* LiNb2O4H (space group R-3m), (0001) surface: ML-r2SCAN ionization energy 2.61 eV
* AgBe2AlTe4 (space group #111), (001) facet: ML-r2SCAN+rVV10 ionization energy 4.66 eV
* Er2Zn2NaO7 (space group #113), (100) facet: ML-r2SCAN (remark: 4f levels left out) ionization energy 5.22 eV
* SiSeS (space group P21/c), (001) surface: ML-r2SCAN+rVV10 ionization energy 6.46 eV
* K2Zr3O7 (space group #11), (001) facet: ML-r2SCAN ionization energy 5.14 eV
* Th3TaI2N5 (space group #2), (010) facet: ML-r2SCAN+rVV10 ionization energy 5.65 eV
* Ca2NiMoO6 (space group #87), (100) facet: ML-r2SCAN ionization energy 5.86 eV
* Cs2Sr2NpO6 (space group #12), (131) facet: ML-r2SCAN ionization energy 3.12 eV
* LiTaSiO5 (space group #62), (010) facet: ML-r2SCAN ionization energy 6.98 eV
* diyttrium tritelluride (Y2Te3) (space group #70), (010) facet: ML-r2SCAN ionization energy 5.21 eV
* Na3Al3Sb4 (space group I-43d), (100) surface: ML-r2SCAN ionization energy 3.86 eV
* Ca2SnCl6 (space group Fm-3m), (111) surface: ML-r2SCAN+rVV10 ionization energy 6.62 eV
* PNb2N5 (space group #63), (010) facet: ML-r2SCAN ionization energy 5.98 eV
* Ga2Al5SbO12 (space group #2), (001) facet: ML-r2SCAN ionization energy 6.05 eV
* SbReO6 (space group #113), (001) facet: ML-r2SCAN+rVV10 ionization energy 8.67 eV
* cadmium dibromide (CdBr2) (space group #164), (0001) facet: ML-r2SCAN+rVV10 ionization energy 7.52 eV
* BaAgCuSiTe4 (space group #82), (100) facet: ML-r2SCAN+rVV10 ionization energy 4.72 eV
* In2Y4O9 (space group #55), (201) facet: ML-r2SCAN+rVV10 ionization energy 5.56 eV
* Si(SO4)2 (space group #12), (20-1) facet: ML-r2SCAN+rVV10 ionization energy 9.36 eV
* Zn3Pt2O7 (space group #36), (112) facet: ML-r2SCAN ionization energy 6.06 eV
* AmRhO3 (space group #15), (110) facet: ML-r2SCAN ionization energy 4.08 eV
* CsAg2VTe4 (space group #40), (010) facet: ML-r2SCAN ionization energy 4.16 eV
* K2Zn3SiP4 (space group #72), (001) facet: ML-r2SCAN ionization energy 1.83 eV
* NaNi2CoO4 (space group #10), (100) facet: ML-r2SCAN+U ionization energy 3.95 eV
* PbY2S4 (space group Pnma), (100) surface: ML-r2SCAN ionization energy 5.56 eV
* AlVBI4 (space group Imma), (011) surface: ML-r2SCAN ionization energy 4.90 eV
* SiOTe (space group #14), (001) facet: ML-r2SCAN ionization energy 5.53 eV
* CsSbO3 (space group #148), (0001) facet: ML-r2SCAN+rVV10 ionization energy 3.81 eV
* Cs2HfI6 (space group Fm-3m), (100) surface: ML-r2SCAN ionization energy 5.67 eV
* Ag7NbS6 (space group #7), (010) facet: ML-r2SCAN+rVV10 ionization energy 5.85 eV
* Y4Ti3O12 (space group C2/m), (20-1) surface: ML-r2SCAN ionization energy 6.69 eV
* CsDySe4 (space group #125), (001) facet: ML-r2SCAN+rVV10 (remark: 4f levels left out) ionization energy 1.21 eV